A fitted model's guesses for known or invented materials (not first-principles results).

| crystal | space group | system | theory | remark | ε(+1/0) − Ev [eV] |
|---|---|---|---|---|---|
| B2O3 | R-3c | Al on B's site | ML-HSE | further charges may be stable | 0.98 |
| platinum dioxide (PtO2) | No. 58 | chlorine dopant on an oxygen site (Cl_{O}) | ML-DD-RSH-CAM | further charges may be stable | 1.84 |
| Li4PuO5 | No. 87 | lithium vacancy (V_{Li}) | ML-r2SCAN+rVV10 with HSE06 band edges | further charges may be stable | 0.56 |
| CsRbZnSn | Ama2 | Zr on Zn's site | ML-HSE | further charges may be stable | 0.49 |
| chalcopyrite CdSiSb2 | - | niobium dopant on a silicon site (Nb_{Si}) | ML-HSE | further charges may be stable | 0.05 |
| Al2O3 | R-3c | Hf on Al's site | ML-r²SCAN | further charges may be stable | 6.83 |
| VBe16Ge15As32 | P-4 | V vacancy | ML-HSE | further charges may be stable | 0.30 |
| CuBe2BS4 | No. 31 | antisite beryllium on the sulfur sublattice (Be_{S}) | ML-HSE | further charges may be stable | 1.59 |
| TiGe23N32 | P-43m | interstitial Ti | ML-HSE | further charges may be stable | 3.16 |
| germanium nitride (Ge3N4) | No. 227 | vanadium dopant on a nitrogen site | ML-HSE | further charges may be stable | 2.27 |
| CsOH·3H2O | No. 14 | calcium dopant on a cesium site (Ca_{Cs}) | ML-HSE | further charges may be stable | 6.20 |
| Cd2GeSiP4 | I-4 | S on P's site | ML-r2SCAN with HSE06 band edges | further charges may be stable | 1.63 |